Estimates, from a fitted model

# ML-estimated formation energy [eV/atom]; ML-estimated volume per atom V₀ [Å³]
Th5Zn3: -0.25 26.8